ML-r2SCAN+rVV10 gives the (100) surface plane of Pb₈O₁₁ (#5) a surface energy per unit area of 0.56 J/m^2. ML-HSE06+D3 predicts that (CH₃NH₃)₂CdBr₄ (#64) has a ΔH_f of -0.50 eV atom⁻¹. ML-r2SCAN predicts that RhPt₂B (#59) has a plasma energy of 5.40 eV. ML-r2SCAN with HSE06 band edges predicts that a MgIn/H-terminated diamond(110) stack (remark: this method failed a lab check) has an electron Schottky barrier of 4.91 eV. ML-r2SCAN+rVV10 with HSE06 band edges predicts that the lanthanum borate (011) (Pnma)/potassium zinc fluoride (100) (Pm3̄m) heterojunction has a valence band offset E_v(LaBO₃) − E_v(KZnF₃) of 1.11 eV. ML-r2SCAN gives the (11̄0) surface plane of Li₄Cu₂YAsS₈ (#1) a surface energy per unit area of 0.39 J/m^2. an ML model of a dielectric-dependent hybrid with spin–orbit coupling gives the SrSn₀.₅Zr₀.₅O₃/silver niobate heterojunction on a (001) KTa₀.₅Nb₀.₅O₃ substrate (remark: this method failed a lab check) a conduction band offset E_c(AgNbO₃) − E_c(SrZr₀.₅Sn₀.₅O₃) of -3.15 eV. ML-r2SCAN+U gives Al and Mo on each other's sites in AlMoO4 (C2/m) (charge: 0) a formation energy of a close antisite pair of 1.30 eV. ML-r2SCAN with HSE06's shift gives amorphous Al₀.₄₁Hf₀.₂₇Si₀.₁₇Zr₀.₁₅O₁.₇₉₅ (remark: a learned potential made the glass; this method failed a lab check) a predicted Tauc gap energy E_T of 5.63 eV. an ML model of a learned potential gives amorphous Si58Sr28Ti9Mo5 oxide a volumetric mass density of 3.16 g/cm3. ML-r2SCAN predicts that Ca(BH4)2 (P-4n2) has a m_e* of 0.93 m0. ML-r2SCAN+rVV10 with HSE06 band edges gives the magnesium(0001) (P6₃/mmc)/SrMg₂Bi₂(101̄1) (P3̄m1) contact (remark: this method failed a lab check) an electron Schottky barrier of 0.55 eV. ML-r2SCAN+rVV10 gives NiAl(110) on Sn-ended CaSnO3(010) (orthorhombic perovskite structure) (remark: this method failed a lab check) an ideal work of separation (W_sep) of 2.02 J/m^2. ML-r2SCAN+U+rVV10 predicts that BiAl2O4 (P21/c) has a predicted band gap of 1.14 eV. ML-r2SCAN+rVV10 gives Ca9(LiTe)(OLi)17 (Cm) a ΔH_f of -2.42 eV atom⁻¹. ML-HSE06 gives the Ceᵢ defect in ordered K₀.₅Rb₀.₅CeTl₂Br₆ (#14) (remark: further charges may be stable) a (+1/0) thermodynamic transition level above the valence band edge of 3.22 eV.